formula & case & theory & heat of solution with respect to the pure elemental solute [eV] \\
\hline
fcc Al & dilute solid solution of copper & ML-DFT (r2SCAN) & -0.09 \\